Output of a DFT surrogate for possibly hypothetical materials (not calculations)

At the ML-RPBE level, the AlMg3(100) surface [Pm-3m, #221] shows a CO adsorption energy using the revised PBE functional of Hammer, Hansen and Nørskov of -0.5 eV.

At the ML model of the study of adsorption in HSE06+D4 (starting from r²SCAN's structures) level, the CdZn15Th5Ge5(011) surface [P1, #1] shows an energy change on hydrogen adsorption using the HSE06 hybrid functional with Grimme's D4 dispersion of -0.6 eV.